Machine-learning estimates, not calculations

## P63/mmc Zn(0001) on P-31m Ta2N(0001)
estimated r²SCAN+rVV10 results
work of separation: 3.47 J/m²

## CaZn2As2(10-11)/CaS(100) interface
estimated r²SCAN+rVV10 results
work of separation: 0.85 J/m²

## P6/mmm TiB2(0001) on R-3 MnTiO3(0001)
estimated r²SCAN+rVV10 results
remark: this method failed a lab check: work of separation
work of separation: 3.45 J/m²

## SnS(100)/InSb(110) interface
estimated r²SCAN+rVV10 results
work of separation: 0.27 J/m²

## R-3c Fe2O3(01-12) on P-43m Cu3TaS4(110)
estimated r²SCAN+rVV10 results
work of separation: 0.59 J/m²

## Nb3Si2(100)/MgPd(110) interface
estimated r²SCAN+rVV10 results
work of separation: 2.66 J/m²

## Pd(001)/Y-terminated YB2(11−21)
estimated r²SCAN+rVV10 results
remark: this method has passed no lab check, and failed one on pairs that react
work of separation: 3.67 J/m²

## I4/mmm Ba2ZnN2(001) on I4/m Ga2Te5(121)
estimated r²SCAN+rVV10 results
work of separation: 0.84 J/m²

## Fe3Al(100)/Pt2Si3(10-10) interface
estimated r²SCAN+rVV10 results
work of separation: 3.59 J/m²

## Ca3PN(110)/MgWO4(010) interface
estimated r²SCAN+rVV10 results
work of separation: 0.74 J/m²

## P63/mmc Pt2Si3(0001) on Fm-3m BaO(100)
estimated r²SCAN+rVV10 results
remark: this method failed a lab check: work of separation
work of separation: 1.49 J/m²

## P-3m1 Rb2PtC2(11-20) on R-3m CaCN2(01-12)
estimated r²SCAN+rVV10 results
work of separation: 0.52 J/m²

## RbYS2(0001)/Mg3Sb2(0001) interface
estimated r²SCAN+rVV10 results
work of separation: 0.67 J/m²

## Fe3Al(100)/ThGe(100) interface
estimated r²SCAN+rVV10 results
work of separation: 2.81 J/m²

## MgAg(110)/TiSi(001) interface
estimated r²SCAN+rVV10 results
work of separation: 1.9 J/m²

## AlB2(10-11)/NaN3(11-20) interface
estimated r²SCAN+rVV10 results
remark: this method failed a lab check: work of separation
work of separation: 0.54 J/m²